Calculated results with some random noise added

approximate HSE06 predicts that F_C–V_Si in 4H-SiC [P63mc] (remark: v_Si can rearrange into a lower defect) has an E_bind (F_C⁺¹ + V_Si⁰ -> (F_C–V_Si)⁺¹, positive if bound) of 4.02 eV.

approximate HSE06 predicts that Cl_S–N_S in molybdenite (MoS2) [P63/mmc] has an E_bind (n-type limit, E_F = E_c, positive if bound) of 0.51 eV.

approximate HSE06 gives As_Si–Se_Si in diamond cubic Si [Fd-3m] an E_bind (neutral defects, positive if bound) of 0.89 eV.

approximate HSE06 gives C_O–Zr_Si in low quartz (SiO2) (remark: C_O–Zr_Si(+3) has rearranged away from the named sites; C_O–Zr_Si(+3) may not be converged; C_O–Zr_Si(+2) may not be converged) a (+2/+3) triple donor level above the valence band of 0.82 eV.